Estimated by a model fitted to DFT

Fm-3m TiC(100) on I4/mmm In(001)
functional: surrogate r2SCAN+rVV10
interface separation energy: 1.2 J/m²

R-3m Sb(0001) on P4/mmm NbIr(101)
functional: surrogate r2SCAN+rVV10
interface separation energy: 1.67 J/m²

cubic V3Sn (100) covered by α-Tl (0001)
functional: surrogate r2SCAN+rVV10
interface separation energy: 1.6 J/m²

body-centered cubic V (110) covered by cubic LaRu2 (111)
functional: surrogate r2SCAN+rVV10
interface separation energy: 3.41 J/m²

Fd-3m ZrMo2(111) on Fm-3m Co(111)
functional: surrogate r2SCAN+rVV10
interface separation energy: 4.71 J/m²

P63/mmc Ti(10-11) on P63/mmc MgMoN2(0001)
functional: surrogate r2SCAN+rVV10
remark: this method failed a lab check: work of separation
interface separation energy: 3.63 J/m²

tetragonal CuAl2 (101) covered by hexagonal WN (10-10)
functional: surrogate r2SCAN+rVV10
interface separation energy: 2.12 J/m²

orthorhombic Fe3Al2Si4 (010) covered by β-Co (110)
functional: surrogate r2SCAN+rVV10
interface separation energy: 4.37 J/m²